Estimates, from a fitted model

For each compound: ML-estimated lattice parameter a [Å]; ML-estimated average atomic volume [Å³]; ML-estimated Debye temperature [kelvin]; ML-estimated Young modulus [GPa]; ML-estimated total thermal conductivity [W m⁻¹ K⁻¹]
Co₂KMn₂ (I4/mmm): 4.208 19.0 240 56 7.8
Mg₀.₈₂Pb₀.₁₈ (P6₃/mmc): 6.53 24 230 40.7 23
Rb4SnTe4 (P-43n): 11.65 45 120 14.8 0.56
BCo₄Tm (P6/mmm): 5.021 12.2 410 202 21
YbP2 (P4/nmm): 5.499 19.0 320 120 5.1
K0.92Rb0.08Bi2 (Fd-3m): 10.24 36 120 26.1 17
K2InSi4O10F (I4/m): 10.07 14.3 450 84 1.8
HoHgPd (P-62m): 7.35 21 190 88 16